ML estimates

Tm2Nb2C3 [#12] / ML-DFT-r2SCAN / formation energy from the elements: -0.67 eV per atom
Ir4Pt4Rh [#194] / ML-DFT-r2SCAN / predicted energy gap: 0.00 eV
CsCl-type TlCl (110) on top of loellingite FeAs2 (101), coincidence cell 2 / ML-r2SCAN+rVV10 with HSE06 band edges / VBM of TlCl relative to FeAs2: -1.42 eV
LaPd4AsRu2 [#166] / ML-DFT-r2SCAN / formation energy from the elements: -0.35 eV per atom
CaMn3(As2O7)2 [#14] / ML-r2SCAN+U / bulk modulus: 84 GPa
Zr4BSb2 [#87] / ML-DFT-r2SCAN / predicted energy gap: 0.00 eV
NiSnSe3 homobilayer / ML-r2SCAN+rVV10 (remark: this method failed a lab check) / interlayer separation energy: 0.323 J m-2
Pr2Ti4Ga3C3 [C2/c] / ML-DFT-r2SCAN / unscreened plasma frequency: 2.40 eV
Na(H3PO4)(HSO4) [#4], (10-1) surface plane, from the bulk band edges / ML-DFT-HSE06 / ionization potential (IP): 8.87 eV
a-SnO2–In2O3–ZrO2 (66.3 mol% SnO2, 12.4 mol% In2O3, 21.3 mol% ZrO2) / ML-r2SCAN+rVV10 (remark: a learned potential made the glass) / ΔEf: -2.12 eV per atom
TaNi2 on AlSb(001) / ML-r2SCAN with HSE06 band edges (remark: this method failed a lab check) / electron barrier height: 1.03 eV
Os3Ni on amorphous SiO2 / ML-DFT-r2SCAN (remark: a learned potential made the glass) / work of separation with slabs frozen at the interface geometry: 0.80 J m-2
BaIn2Te4 [#125] / ML-r2SCAN and r2SCAN+rVV10 / high-frequency dielectric constant: 7.46
Ge5SeO4(010) surface [#14] / ML-r2SCAN+rVV10 / ionization potential (IP): 5.12 eV
Li2Ca2Ge5O13 [#2], N_O defect / ML-r2SCAN with HSE06 band edges (remark: further charges may be stable) / acceptor ionization energy (0/−1): 2.14 eV
single-layer GaSe supported on Sb (0001) / ML-r2SCAN+rVV10 / unrelaxed interfacial cleavage energy: 0.22 J m-2